Calculated results with some random noise added

We ran approximate HSE06 on Sc on Al's site next to a vacancy of Al in wurtzite AlN (remark: Sc_Al–v_Al can rearrange into a lower defect; v_Al can rearrange into a lower defect) and found that its binding energy (positive if they attract) (Sc_Al(0) + v_Al(-2) → Sc_Al–v_Al(-2)) is 0.29 eV.
We ran approximate HSE06 on Li at a site normally held by Be and an empty Be lattice site on neighbouring sites in bromellite (BeO) (remark: Li_Be–v_Be(+1) can rearrange into a lower defect; Li_Be–v_Be can rearrange into a lower defect) and found that its energy gain upon Li_Be(0) + v_Be(+1) → Li_Be–v_Be(+1) is 0.42 eV.